Estimates for ideal, clean interfaces

[estimated r2SCAN+rVV10] P-3m1 Ta2C(0001) on Fm-3m KBr(100) (remark: this method failed a lab check: work of separation): work of separation = 0.4 J/m²
[estimated r2SCAN+rVV10] WC (10-10) [P-6m2] on a RbCaF3 (100) [Pm-3m] substrate (remark: this method failed a lab check: work of separation): work of separation = 0.38 J/m²
[estimated r2SCAN+rVV10] CuPd (110) in contact with Ta-terminated TaN (0001) (ε-TaN structure) (remark: this method has passed no lab check, and failed one on pairs that react): work of separation = 5.16 J/m²
[estimated r2SCAN+rVV10] Mo2B (211) [I4/mcm] on a Sn (110) [I4_1/amd] substrate: work of separation = 2.68 J/m²
[estimated r2SCAN+rVV10] TmAu (110) [Pm-3m] on a B (10-11) [R-3m] substrate (remark: this method failed a lab check: work of separation): work of separation = 3.22 J/m²
[estimated r2SCAN+rVV10] CuAl2 (110) [I4/mcm] on a CaO (100) [Fm-3m] substrate (remark: this method failed a lab check: work of separation): work of separation = 1.26 J/m²
[estimated r2SCAN+rVV10] P63/mmc Ho(0001) on Pmc21 ScAlN2(100) [wurtzite (11-20)] (remark: this method failed a lab check: work of separation): work of separation = 2.53 J/m²
[estimated r2SCAN+rVV10] Ag (111) [Fm-3m] on a SrBiO3 (011) [P2_1/c] substrate (remark: this method failed a lab check: work of separation): work of separation = 0.78 J/m²
[estimated r2SCAN+rVV10] Nb (100) [Im-3m] on an Ag2BaGeS4 (001) [I-42m] substrate (remark: this method failed a lab check: work of separation): work of separation = 2.95 J/m²
[estimated r2SCAN+rVV10] W(110) on Sr-ended SrHfO3(101) (orthorhombic perovskite structure) (remark: this method failed a lab check: a work of adhesion's change between two substrates): work of separation = 1.18 J/m²
[estimated r2SCAN+rVV10] Fm-3m LaSe(100) on Fm-3m Ag(111): work of separation = 1.28 J/m²
[estimated r2SCAN+rVV10] Nb4O5 (101) [P4_2/nmc] on a CdS (10-10) [P6_3mc] substrate (remark: this method failed a lab check: work of separation): work of separation = 1.55 J/m²
[estimated r2SCAN+rVV10] Co (0001) [P6_3/mmc] on a MoO2 (101) [P4_2/mnm] substrate: work of separation = 2.25 J/m²
[estimated r2SCAN+rVV10] RhTe (10-10) [P6_3/mmc] on a ZrIr3 (100) [Pm-3m] substrate: work of separation = 3.13 J/m²
[estimated r2SCAN+rVV10] TiIr3 (100) [Pm-3m] on a Sr2TiO4 (001) [I4/mmm] substrate (remark: this method failed a lab check: work of separation): work of separation = 2.05 J/m²
[estimated r2SCAN+rVV10] Fm-3m Co(100) on P-421c Pd4Se(001): work of separation = 3.37 J/m²